Machine-learning estimates, not calculations

According to ML-estimated r2SCAN+rVV10, the SrBi$_{2}$O$_{4}$ (100)/RbO (011) interface has a work of separation (WoS) of 0.22 J m⁻².
According to ML-estimated r2SCAN+rVV10, the thorium monotelluride (100)/scandium monoselenide (100) interface has a work of separation (WoS) of 1.9 J m⁻².
At the ML-estimated r2SCAN+rVV10 level, I4/mcm Ta2B(101) on Pnma GeSe(100) (remark: this method failed a lab check: work of separation) shows a work of separation (WoS) of 2.78 J m⁻².
At the ML-estimated r2SCAN+rVV10 level, the AlGaN$_{2}$ (010) [wurtzite (10-10)]/ferric oxide (10-11) interface shows a work of separation (WoS) of 1.76 J m⁻².
According to ML-estimated r2SCAN+rVV10, I4/mcm TlInSe2(100) on Fd-3m C(100) has a work of separation (WoS) of 1.06 J m⁻².
At the ML-estimated r2SCAN+rVV10 level, the potassium magnesium hydride (100)/strontium pyrotantalate (010) interface shows a work of separation (WoS) of 0.41 J m⁻².
According to ML-estimated r2SCAN+rVV10, WC-terminated ditungsten carbide (110) with a calcium (111) overlayer (remark: this method has passed no lab check, and failed one on pairs that react) has an interfacial cleavage energy of 2.75 J m⁻².
At the ML-estimated r2SCAN+rVV10 level, the Ta$_{2}$AlC (0001)/ditellurium pentoxide (001) interface (remark: this method failed a lab check: work of separation) shows a work of separation (WoS) of 3.52 J m⁻².
At the ML-estimated r2SCAN+rVV10 level, the SrZnF$_{4}$ (112)/hexagonal silicon nitride (10-10) interface shows a work of separation (WoS) of 2.03 J m⁻².
At the ML-estimated r2SCAN+rVV10 level, the antimony triiodide (0001)/rubidium hexachlorotellurate (111) interface shows a work of separation (WoS) of 0.22 J m⁻².
According to ML-estimated r2SCAN+rVV10, the Pd$_{2}$Ge (10-10)/LaRh$_{2}$ (100) interface has a work of separation (WoS) of 3.17 J m⁻².
At the ML-estimated r2SCAN+rVV10 level, the CuAu$_{3}$ (110)/cadmium chloride (0001) interface (remark: this method failed a lab check: work of separation) shows a work of separation (WoS) of 0.39 J m⁻².
According to ML-estimated r2SCAN+rVV10, the titanium disilicide (010) [Cmcm]/YPt$_{3}$ (100) interface has a work of separation (WoS) of 4.69 J m⁻².
At the ML-estimated r2SCAN+rVV10 level, the silicon (111)/silver thioarsenite (11-20) interface shows a work of separation (WoS) of 1.84 J m⁻².
According to ML-estimated r2SCAN+rVV10, R-3m PdCoO2(01-15) on Pm-3m Fe4N(100) has a work of separation (WoS) of 4.31 J m⁻².
At the ML-estimated r2SCAN+rVV10 level, the hafnium (0001)/TmIn$_{3}$ (110) interface shows a work of separation (WoS) of 2.71 J m⁻².
At the ML-estimated r2SCAN+rVV10 level, the calcium sulfide (100)/zirconium molybdate (001) interface shows a work of separation (WoS) of 0.56 J m⁻².
At the ML-estimated r2SCAN+rVV10 level, the Pd$_{2}$Ge (10-10)/YAg (111) interface shows a work of separation (WoS) of 3.2 J m⁻².
At the ML-estimated r2SCAN+rVV10 level, the VNi$_{3}$ (112)/magnesium niobate (100) interface (remark: this method failed a lab check: work of separation) shows a work of separation (WoS) of 1.21 J m⁻².
According to ML-estimated r2SCAN+rVV10, C2/m Hf2Te(001) on R-3m UO2F2(0001) (remark: this method failed a lab check: work of separation) has a work of separation (WoS) of 1.11 J m⁻².
According to ML-estimated r2SCAN+rVV10, the dimolybdenum carbide (101)/vanadium nitride (100) interface has a work of separation (WoS) of 3.31 J m⁻².
At the ML-estimated r2SCAN+rVV10 level, the ditantalum boride (101)/potassium sulfate (001) interface (remark: this method failed a lab check: work of separation) shows a work of separation (WoS) of 0.69 J m⁻².
At the ML-estimated r2SCAN+rVV10 level, the CoPt (101)/magnesium germanium nitride (100) interface (remark: this method failed a lab check: work of separation) shows a work of separation (WoS) of 1.92 J m⁻².
At the ML-estimated r2SCAN+rVV10 level, the IrGe$_{4}$ (10-11)/VTc (110) interface shows a work of separation (WoS) of 3.49 J m⁻².
According to ML-estimated r2SCAN+rVV10, Al-terminated Ti$_{2}$AlC (0001) with a gold (111) overlayer (remark: this method has passed no lab check, and failed one on pairs that react) has an interfacial cleavage energy of 3.05 J m⁻².
At the ML-estimated r2SCAN+rVV10 level, hafnium silicate (101) with a sodium (110) overlayer (remark: this method failed a lab check: a work of adhesion's change between two substrates) shows an interfacial cleavage energy of 1.05 J m⁻².
At the ML-estimated r2SCAN+rVV10 level, the indium monoselenide (0001) [P-6m2]/gallium germanium telluride (0001) interface shows a work of separation (WoS) of 0.25 J m⁻².
At the ML-estimated r2SCAN+rVV10 level, the rhenium (10-10)/palladium ditelluride (0001) interface shows a work of separation (WoS) of 2.32 J m⁻².
At the ML-estimated r2SCAN+rVV10 level, the cesium hydride (100)/iron monosilicide (100) interface shows a work of separation (WoS) of 1.59 J m⁻².
According to ML-estimated r2SCAN+rVV10, Cmce Ga(001) on Pnma ZrPtGe(001) has a work of separation (WoS) of 2.58 J m⁻².
According to ML-estimated r2SCAN+rVV10, corundum-type indium oxide (11−20) with a lithium (110) overlayer (remark: this method failed a lab check: a work of adhesion's change between two substrates) has an interfacial cleavage energy of 2.88 J m⁻².
According to ML-estimated r2SCAN+rVV10, the Pt$_{2}$B (0001)/LaRh (111) interface has a work of separation (WoS) of 3.17 J m⁻².